Estimated by a model fitted to DFT

Q: What does ML-HSE06 give for the nearest-neighbour pair of S on the O sublattice and the Ti-on-Hf substitution in o-HfO2 (Pca21)?
A: The complex binding energy for total charge -2 is 0.65 eV.

Task: estimate the ML-estimated HSE06 result for a complex of a S atom occupying a C site and Sc replacing a C atom in 4H-SiC.
Answer: pair binding energy at total charge +1 1.01 eV

Q: What does ML-HSE06 give for a nearest-neighbor pair of interstitial gallium and nickel in place of one gallium atom in wurtzite GaN?
A: The complex binding energy for total charge 0 is 1.49 eV.

Task: estimate the ML-predicted HSE06 result for F at a site normally held by O and the Cd-on-Si substitution side by side in alpha-quartz SiO2 (P3221).
Answer: binding energy evaluated at the valence band's top 1.16 eV